SbNb4Se8 (P63/mmc) was studied in ML-DFT-r2SCAN, where its enthalpy of formation equals -0.93 eV per atom.
the O-terminated diamond (001)/Ta2AlC interface was studied in ML-r²SCAN with HSE06 band edges (remark: this method failed a lab check), where its n-type barrier height equals 3.27 eV.
Within ML-DFT-r2SCAN, Pt7Pd4Ta14C8 (Amm2) is found to have a shear modulus G of 107 GPa.
a KTaO3/SrZrO3 heterostructure (substrate: Ba0.5Sr0.5ZrO3(001)) was studied in an ML model of a dielectric-dependent hybrid+SOC (remark: this method failed a lab check), where its barrier height for holes going from KTaO3 to SrZrO3 equals 0.57 eV.
Within ML-DFT-r2SCAN, Pt3Cu2Al11Ca3 (Imm2) is found to have an enthalpy of formation of -0.66 eV per atom.
The (111) surface of Pd6Sc2H (Fm-3m) was studied in ML-DFT-r2SCAN, where its work function φ equals 4.58 eV.
SrSnRuO5 (C2/c) was studied in ML-r²SCAN and HSE06, where its optical permittivity ε_opt equals 5.19.
Within ML-DFT-HSE06, a TlP2(1 0 0) slab (P21/c) (from the bulk band edges) is found to have an ionisation energy of 3.86 eV.
Within ML-DFT-r2SCAN, the 6H-SiC (000-1)/TiN interface is found to have an interfacial energy per unit area (γ_int) of 1.20 J m-2.
Within ML-DFT-r2SCAN, crystalline V3ZrN4 on a-HfSiO4, with 4.5 interfacial O atoms per nm² (remark: a learned potential made the glass; this method failed a lab check) is found to have a gate electrode EWF of 5.26 eV.
A single titanium impurity atom in body-centered cubic Ta was studied in ML-DFT-r2SCAN, where its ΔH_sol (elemental solute reference) equals 0.30 eV.
Within ML-DFT-r2SCAN, a single Ca ↔ O site swap in Hf2Ca2OF12 (P21) (charge: 0) is found to have a ΔE for site exchange of a nearby atom pair of 2.50 eV.
The (110) surface of K3Na2Mn3In2Se10 (I4mm) was studied in ML-DFT-r2SCAN, where its work function φ equals 4.26 eV.
Within ML-r²SCAN+rVV10 with HSE06 band edges, tetragonal AlGaAs2 (100) [zincblende (110)] contacted by monoclinic CuAl (001) (remark: this method failed a lab check) is found to have an n-type barrier height of 0.98 eV.
amorphous SiO2/HfO2 with an oxide layer of 50% Mo and 50% La was studied in ML-DFT-r2SCAN (remark: a learned potential made the glass; this method failed a lab check; the HfO2 is largely crystalline), where its Vth shift equals -0.439 V.
Within ML-r²SCAN with HSE06 band edges, the AlGaSb2 (110)/TiIr interface (remark: this method failed a lab check) is found to have an n-type barrier height of 0.37 eV.